At the ML-HSE06 level, an O vacancy in GaNbO4 (I4_1/amd, no. 141) (remark: further charges may be stable) shows an acceptor ionization energy (0/-) of 4.03 eV.

At the ML-r2SCAN+rVV10 level, the K4Sr3Bi(CO3)4PbF3(001) surface (Pmm2, no. 25) shows a γ_surf of 0.39 J/m^2.

At the ML-r2SCAN+rVV10 level, melt-quenched amorphous silicon titanium boron calcium oxide (Ti/(Si+Ti+B+Ca) = 0.22, B/(Si+Ti+B+Ca) = 0.12, Ca/(Si+Ti+B+Ca) = 0.07) (remark: a learned potential made the glass) shows a volumetric mass density of 2.51 g cm⁻³.

At the ML-r²SCAN level, a film of AuFe on a-SiO2 (remark: a learned potential made the glass) shows an unrelaxed interfacial separation energy per unit area of 0.13 J/m^2.

According to ML-HSE06 + spin-orbit coupling, the junction between Ga0.5In0.5As and InP0.8125As0.1875, strained to In0.875Al0.125As (001) (remark: this method failed a lab check) has a VBO (first layer − the second layer) of 0.35 eV.

At the ML-r2SCAN+rVV10 level, a dilute Si impurity in Bi-II shows a solution energy relative to the elemental solute of 1.05 eV.

At the ML-PBEsol level, the Pt13Al2(1-21) surface (P-1, no. 2) shows a work function of 5.56 eV.

According to ML-r2SCAN+rVV10, ML ZrS3 supported on ZrSiSe has an unrelaxed separation energy per unit area of 0.30 J/m^2.

At the ML-r2SCAN+rVV10 level, amorphous Sn52Zn22In18Al8 oxide (remark: a learned potential made the glass) shows a tensile modulus of 121 GPa.

According to ML-r²SCAN, Ti2CrGa5 (P4/mmm, no. 123) has an estimated bandgap energy of 0.00 eV.

According to ML-r²SCAN, BP (110) contacted by Zr5Pb3 has an interfacial energy γ of 0.37 J/m^2.

According to ML-r²SCAN, CaMgP4Pt2 (P2/m, no. 10) has an E_form of -0.83 eV per atom.

At the ML-r2SCAN+rVV10 level, C14H16O8S (P2_1, no. 4) shows an E_form of -0.41 eV per atom.

According to ML-r²SCAN, melt-quenched amorphous hafnium tellurium bismuth barium oxide (Te/(Hf+Te+Bi+Ba) = 0.2, Bi/(Hf+Te+Bi+Ba) = 0.14, Ba/(Hf+Te+Bi+Ba) = 0.06) (remark: a learned potential made the glass) has a static dielectric constant ε0 of 18.2.

According to ML-r²SCAN, the Mn4Cu2In5(001) surface (P2/m, no. 10) has a γ_surf of 0.90 J/m^2.

According to ML-PBEsol, the (112) surface of Zr3Sb (Pnma) has a work function of 3.79 eV.